Machine-learning estimates, not calculations

[ML-predicted r2SCAN+rVV10] tetragonal Co2B(101)/cubic LuMg(100): work of separation = 3.7 J m-2
[ML-predicted r2SCAN+rVV10] cubic CoSi(110)/L12 NbRh3(110): work of separation = 4.5 J m-2
[ML-predicted r2SCAN+rVV10] bcc Nb(110)/hexagonal Re(0001): work of separation = 5.3 J m-2
[ML-predicted r2SCAN+rVV10] loellingite FeAs2(010)/cubic CsCl(110): work of separation = 0.2 J m-2
[ML-predicted r2SCAN+rVV10] Pm-3m LaSn3(111) on Fm-3m Pb(111): work of separation = 1.1 J m-2
[ML-predicted r2SCAN+rVV10] L12 NbRh3(110)/monoclinic Hf2Te(001): work of separation = 3 J m-2
[ML-predicted r2SCAN+rVV10] orthorhombic SiS2(010)/rock-salt LiF(100): work of separation = 0.2 J m-2
[ML-predicted r2SCAN+rVV10] monoclinic Ni3Sn4(001)/tetragonal BaNb4O6(100): work of separation = 2 J m-2
[ML-predicted r2SCAN+rVV10] tetragonal Sn(101)/cubic LaSn3(111): work of separation = 1.2 J m-2
[ML-predicted r2SCAN+rVV10] hexagonal Nb3Se4(10-10)/fluorite ThO2(111) (remark: this method failed a lab check: work of separation): work of separation = 1 J m-2
[ML-predicted r2SCAN+rVV10] Pm-3m TmAu(100) on I4/mmm Gd2BiO2(001): work of separation = 2.7 J m-2
[ML-predicted r2SCAN+rVV10] cubic ZrRu(110)/CsCl-type SmRh(100): work of separation = 4.1 J m-2
[ML-predicted r2SCAN+rVV10] rhombohedral PdCoO2(0001)/hexagonal BeO(11-20) (remark: this method failed a lab check: work of separation): work of separation = 1.7 J m-2
[ML-predicted r2SCAN+rVV10] rock-salt MgO(100)/spinel Co3O4(110): work of separation = 1.2 J m-2
[ML-predicted r2SCAN+rVV10] P63/mcm Hf5Al3N(10-11) on Immm RbO(001) (remark: this method failed a lab check: work of separation): work of separation = 0.3 J m-2
[ML-predicted r2SCAN+rVV10] Cmcm BaPdS2(010) on I41/amd BaCu2O2(100): work of separation = 1 J m-2
[ML-predicted r2SCAN+rVV10] hexagonal TaSi2(0001)/trigonal PtSe2(0001): work of separation = 1.1 J m-2
[ML-predicted r2SCAN+rVV10] P6/mmm TaB2(0001) on P63mc GaN(11-20) (remark: this method failed a lab check: work of separation): work of separation = 3.2 J m-2
[ML-predicted r2SCAN+rVV10] hexagonal HfB2(10-11)/cubic PbTe(100) (remark: this method failed a lab check: work of separation): work of separation = 1.5 J m-2
[ML-predicted r2SCAN+rVV10] B2 YAg(111)/cubic Ba3SnO(111): work of separation = 1.6 J m-2
[ML-predicted r2SCAN+rVV10] rock-salt InTe(100)/fcc Cu(111): work of separation = 1.5 J m-2
[ML-predicted r2SCAN+rVV10] cubic HoTl(110)/tetragonal Mo2B(211): work of separation = 3.1 J m-2
[ML-predicted r2SCAN+rVV10] TiO2-terminated SrTiO3(001)–Mg(0001) interface (remark: this method failed a lab check: a work of adhesion's change between two substrates): work of separation = 1.3 J m-2
[ML-predicted r2SCAN+rVV10] orthorhombic Sr2Sn(100)/orthorhombic ZnGeN2(100): work of separation = 1.8 J m-2
[ML-predicted r2SCAN+rVV10] cubic NaCl(110)/palmierite-type Ba3P2O8(0001): work of separation = 0.4 J m-2
[ML-predicted r2SCAN+rVV10] orthorhombic NiGe(011)/MAX-phase Ti2GaN(0001): work of separation = 3.9 J m-2
[ML-predicted r2SCAN+rVV10] MAX-phase Ti2GaN(0001)/orthorhombic ZrPtGe(001): work of separation = 4.6 J m-2
[ML-predicted r2SCAN+rVV10] orthorhombic Cu2GeTe3(010)/MAX-phase Ti2AlN(0001): work of separation = 2.8 J m-2
[ML-predicted r2SCAN+rVV10] tetragonal V3B2(110)/rhombohedral RbTbSe2(10-14) (remark: this method failed a lab check: work of separation): work of separation = 1.8 J m-2
[ML-predicted r2SCAN+rVV10] rhombohedral Bi2Te2Se(0001)/rhombohedral Bi4Te3(10-14): work of separation = 0.3 J m-2
[ML-predicted r2SCAN+rVV10] P4/nmm HfSiS(001) on F-43m NiMnSb(111): work of separation = 1.3 J m-2
[ML-predicted r2SCAN+rVV10] orthorhombic YGe(001)/hexagonal Ru2B3(10-12): work of separation = 2.8 J m-2